Surrogate-model predictions

Q: What does estimated HSE06 give for interstitial carbon adjacent to interstitial iron (C_i–Fe_i) in monoclinic hafnium oxide in #14?
A: The binding energy of the complex ((C_i–Fe_i)^3- formed from C_i^3- + Fe_i^0, > 0 is attractive) is 0.89 eV.